Estimates from a network trained on simulations for possibly hypothetical materials:

We ran ML-r²SCAN on Sr<sub>2</sub>MgCrN<sub>4</sub> [Cmcm, No. 63] and found that its distance to the next valence band is 0.057 eV.

When the Fm-3m Ag(110)/Fm-3m K<sub>2</sub>O(111) interface is calculated with ML-r²SCAN+rVV10 with HSE06 band edges (remark: this method failed a lab check), the hole barrier is 0.84 eV.

When Na<sub>2</sub>SrAl<sub>4</sub>SiO<sub>9</sub> [Imm2, No. 44] is calculated with ML-r²SCAN, the predicted least direct gap slope with log volume is -3.39 eV.

We ran ML-r²SCAN+rVV10 shifted to the HSE06 gap on C<sub>10</sub>H<sub>10</sub>CdBr<sub>2</sub>N<sub>2</sub> [P2<sub>1</sub>/c, No. 14] and found that its onset of direct absorption at 10 per μm is 4.52 eV.

We ran ML-r²SCAN+U on K<sub>3</sub>Cr(PO<sub>4</sub>)<sub>2</sub> [C2/m, No. 12] and found that its electron mass (along c) is 14.5 m_e.

We ran ML-r²SCAN on In<sub>2</sub>RhNi<sub>9</sub> [P4/mmm, No. 123] and found that its elastic constant (C33) is 250 GPa.

When CaVO3 [P-1] (at 300 K) is calculated with ML-r²SCAN+U, the frequency below which heat is carried (50%) is 80.1 cm-1.

We ran ML-r²SCAN on Ca<sub>4</sub>SiP [P4/mmm, No. 123] (remark: probably metallic, and in good metals electrons carry most of the heat) and found that its minimum lattice thermal conductivity is 0.794 W/(m K).

We ran ML-r²SCAN on Ta3NbW [C2/m] and found that its lowest plasmon is 22.0 eV.

We ran ML-r²SCAN+rVV10 on K<sub>3</sub>SnBiSb<sub>2</sub> [R-3m, No. 166] and found that its volume is 39.0 Å³ per atom.

We ran ML-r²SCAN+rVV10 on Fm-3m TaC(100) on P63mc BeO(0001)A and found that its interface dipole is 0.46 eV.

We ran ML-r²SCAN on PuFe2Si2 [I4/mmm] and found that its permittivity at 633 nm (ε2) is 18.2.